Surrogate-model predictions

ML-estimated r²SCAN+rVV10 predicts that NdPdBi(110) (F-43m) covered by lead telluride (110) (Fm-3m) has a work of separation of 1.42 J/m².

ML-estimated r²SCAN+rVV10 predicts that HgCdO2(100) (C2/m) covered by niobium phosphide (001) (I4_1md) (remark: this method failed a lab check: work of separation) has a work of separation of 3.47 J/m².

ML-estimated r²SCAN+rVV10 predicts that pentamolybdenum trisilicide (101) (I4/mcm) covered by nickel(110) (Fm-3m) has a work of separation of 4.43 J/m².

ML-estimated r²SCAN+rVV10 gives palladium(111) (Fm-3m) covered by scandium monoselenide (100) (Fm-3m) a work of separation of 3.05 J/m².

ML-estimated r²SCAN+rVV10 predicts that Pnma HfSi(110) on Fm-3m SrO(100) (remark: this method failed a lab check: work of separation) has a work of separation of 1.08 J/m².

ML-estimated r²SCAN+rVV10 gives Im-3m Nb(110) on P-31m CdAs2O6(10-11) (remark: this method failed a lab check: work of separation) a work of separation of 3.8 J/m².

ML-estimated r²SCAN+rVV10 gives silver metagermanate (001) (P2_12_12_1) covered by zinc fluoride (110) (P4_2/mnm) a work of separation of 1.17 J/m².

ML-estimated r²SCAN+rVV10 predicts that Bi2OS2(001) (P4/nmm) covered by calcium stannate (010) (Pnma) has a work of separation of 1.26 J/m².

ML-estimated r²SCAN+rVV10 predicts that ZrRu(110) (Pm-3m) covered by holmium monosulfide (100) (Fm-3m) has a work of separation of 2.15 J/m².

ML-estimated r²SCAN+rVV10 predicts that thulium(10-11) (P6_3/mmc) covered by tungsten monoboride (001) (I4_1/amd) has a work of separation of 3.79 J/m².

ML-estimated r²SCAN+rVV10 predicts that cadmium(0001) (P6_3/mmc) covered by potassium(111) (Im-3m) has a work of separation of 0.65 J/m².

ML-estimated r²SCAN+rVV10 gives chromium aluminum carbide (0001) (P6_3/mmc) covered by HfIr3(111) (Pm-3m) a work of separation of 6.28 J/m².

ML-estimated r²SCAN+rVV10 predicts that LuIr2(111) (Fd-3m) covered by PdCu3(110) (Pm-3m) has a work of separation of 3.62 J/m².

ML-estimated r²SCAN+rVV10 gives niobium diboride (0001) (P6/mmm) covered by Zr5Al3C(10-10) (P6_3/mcm) a work of separation of 4.27 J/m².

ML-estimated r²SCAN+rVV10 gives YCuO2(10-10) (P6_3/mmc) covered by niobium(110) (Im-3m) (remark: this method failed a lab check: work of separation) a work of separation of 2.19 J/m².

ML-estimated r²SCAN+rVV10 gives titanium disilicide (001) (Cmcm) covered by PdCu3(111) (Pm-3m) a work of separation of 3.24 J/m².